ML-r2SCAN+rVV10 gives Li(110) on NaF(001) (rock salt structure) (remark: this method failed a lab check) an ideal work of separation (W_sep) of 0.3 J/m^2.
ML-DFT-r2SCAN gives Ca₅Au in Im3̄m a heat of formation of -0.3 eV/atom.